Estimates for ideal, clean interfaces

Pm-3m TaIr3(110) on P63/mmc Cd(10-10); estimated r2SCAN+rVV10; work of separation: 3.51 J/m²
rhombohedral CaCN$_{2}$(11$\bar{2}$0)/tetragonal HfO$_{2}$(101) interface; estimated r2SCAN+rVV10; work of separation: 1.17 J/m²
tetragonal RbAgO(110)/trigonal CaMg$_{2}$Sb$_{2}$(10$\bar{1}$1) interface; estimated r2SCAN+rVV10; work of separation: 0.59 J/m²
orthorhombic PtGe(101)/orthorhombic Ag$_{5}$SbS$_{4}$(010) interface; estimated r2SCAN+rVV10 (remark: this method failed a lab check: work of separation); work of separation: 1.34 J/m²
α-MoGe$_{2}$(101)/fcc Pt(111) interface; estimated r2SCAN+rVV10; work of separation: 3.89 J/m²
cubic ZrRu(111)/tetragonal TiAl(110) interface; estimated r2SCAN+rVV10; work of separation: 4.02 J/m²
trirutile Bi$_{2}$MgO$_{6}$(100)/rhombohedral Sb$_{2}$TeSe$_{2}$(0001) interface; estimated r2SCAN+rVV10; work of separation: 0.83 J/m²
cubic BeS(111)A/trigonal TiS$_{2}$(0001) interface; estimated r2SCAN+rVV10; work of separation: 0.51 J/m²
β-PbF$_{2}$(111)/zinc-blende BeTe(110) interface; estimated r2SCAN+rVV10; work of separation: 0.78 J/m²
cubic Ge(110)/cubic ErAuSn(110) interface; estimated r2SCAN+rVV10; work of separation: 1.97 J/m²
Fm-3m Ir2P(100) on Fm-3m K2Pt(110); estimated r2SCAN+rVV10 (remark: this method failed a lab check: work of separation); work of separation: 1.67 J/m²
orthorhombic YGe$_{3}$(010)/Cu3Au-type PaIr$_{3}$(100) interface; estimated r2SCAN+rVV10; work of separation: 5.17 J/m²
L21 Co$_{2}$MnAl(100)/tetragonal Mn$_{3}$Ga(001) interface; estimated r2SCAN+rVV10; work of separation: 4.8 J/m²
hexagonal TaSi$_{2}$(0001)/hexagonal Zr$_{5}$Si$_{3}$(0001) interface; estimated r2SCAN+rVV10; work of separation: 3.83 J/m²
P4/mbm Nb3B2(100) on Fm-3m NaI(100); estimated r2SCAN+rVV10 (remark: this method failed a lab check: work of separation); work of separation: 0.78 J/m²
D022 NbGa$_{3}$(001)/cubic CaO(100) interface; estimated r2SCAN+rVV10 (remark: this method failed a lab check: work of separation); work of separation: 0.59 J/m²